Properties predicted by machine learning for possibly hypothetical materials (not first-principles results):

With ML-r2SCAN+U, we obtain for neutral V_O in tetragonal CrSnTaO₆ in P4₂nm (O-rich growth conditions) a defect formation enthalpy ΔHf of 4.9 eV.

With ML-r2SCAN+rVV10 with HSE06 band edges, we obtain for rhombohedral LaAlO₃ (112̄0) on a tetragonal MgH₂ (101) substrate a VBO (LaAlO₃ relative to MgH₂) of -1.1 eV.

With ML-r2SCAN+rVV10, we obtain for a film of AlB2-type YSi₂ (101̄1) on rhombohedral Ba₃W₂O₉ (011̄2) (remark: this method failed a lab check) a work of separation W_sep of 0.6 J/m².

Calculations on MoTe₂ monolayer/Pd (111) with ML-r2SCAN+rVV10 with HSE06 band edges (remark: this method failed a lab check) yield an n-type Schottky barrier of 0.9 eV.

With ML-r2SCAN+rVV10, we obtain for amorphous Ti–Y–Ta–Zr–O (14.1 at.% Ti, 8.1 at.% Y, 6.7 at.% Ta, 4.7 at.% Zr and 66.4 at.% O) (remark: a learned potential made the glass) a gravimetric density of 5.5 g/cm3.

Calculations on the (20-1) surface of Al3OF7 in C2 (from the bulk band edges) with ML-r2SCAN yield an ionization potential (IP) of 10.8 eV.

Calculations on triclinic NaBiO₃ in P1̄ with ML-HSE06 yield a predicted band gap of 2.4 eV.

Calculations on orthorhombic Sc₇Rh₂Bi₂ in Imm2 with ML-r2SCAN yield a free-carrier plasma frequency of 1.6 eV.